Machine-learning estimates, not calculations

C2/m TaAs2(10-1) on Fm-3m Li2S(111)
functional: surrogate r²SCAN+rVV10
remark: this method failed a lab check: work of separation
work of separation: 0.37 J/m²